Machine-learning estimates, not calculations

hexagonal Ti(0001)/cubic Fe4N(111) junction by ML-estimated r2SCAN+rVV10 => work of separation W_sep 5.19 J/m^2
orthorhombic CaAg(001)/hexagonal WC(10-11) junction by ML-estimated r2SCAN+rVV10 => work of separation W_sep 2.43 J/m^2